Estimated by a model fitted to DFT

| crystal | functional | remark | W$_{sep}$ [J m⁻²] |
|---|---|---|---|
| ZrTe(10$\bar{1}$1) (P$\bar{6}$m2)/As(0001) (R$\bar{3}$m) | ML-estimated r2SCAN+rVV10 | - | 1.4 |
| ZrRu(100) (Pm$\bar{3}$m)/V$_{3}$Ge(110) (Pm$\bar{3}$n) | ML-estimated r2SCAN+rVV10 | - | 5.5 |
| NbAu$_{2}$(10$\bar{1}$1) (P6/mmm)/TbMg(100) (Pm$\bar{3}$m) | ML-estimated r2SCAN+rVV10 | - | 3.3 |
| CoGa$_{3}$(001) (P4$_{2}$/mnm)/BaZrO$_{3}$(100) (Pm$\bar{3}$m) | ML-estimated r2SCAN+rVV10 | this method failed a lab check: work of separation | 1.5 |
| Sr$_{3}$As$_{4}$(110) (Fdd2)/ZnS(100) (F$\bar{4}$3m) | ML-estimated r2SCAN+rVV10 | - | 0.8 |
| CoAl(110) (Pm$\bar{3}$m)/YSF(10$\bar{1}$0) (P6$_{3}$/mmc) | ML-estimated r2SCAN+rVV10 | this method failed a lab check: work of separation | 1.1 |
| Pb(111) (Fm$\bar{3}$m)/RuGa$_{2}$(001) (Fddd) | ML-estimated r2SCAN+rVV10 | this method failed a lab check: work of separation | 1.7 |
| Pm-3n Nb3Ge(100) on Cmcm NbB(010) | ML-estimated r2SCAN+rVV10 | - | 4.7 |